A machine-learned model estimated all of the following values to approximate the stated functional; they are not calculations or measurements. Some random noise has been added.

The ML-predicted DFT-r2SCAN prediction for the segregation energy of one N atom in place of a host Si atom at the interface between YAu (relaxed from COD 1510318) and silicon(110) (remark: an idealized interface) is about -4.02 eV.
With the ML-predicted DFT-r2SCAN functional, the segregation energy for the S interstitial at the interface between scandium monosilicide and germanium(110) (remark: an idealized interface) works out to -3.0 eV.
ML-predicted DFT-r2SCAN dopant segregation energy (positive if the dopant prefers the semiconductor interior to every interface site) for Sb occupying one Si site at the interface of SiGe(110) with an overlayer of cobalt monosilicide (remark: an idealized interface): -0.6 eV.
Going by ML-predicted DFT-r2SCAN, the segregation energy for Te substituting for Si at an interface site in the diplatinum silicide/SiGe(110) stack (remark: an idealized interface) should be -2.11 eV.
With ML-predicted DFT-r2SCAN, the best-site segregation energy for an interstitial Cr atom placed at the ScPt3-on-silicon(111) interface (remark: an idealized interface) is -1.1 eV.
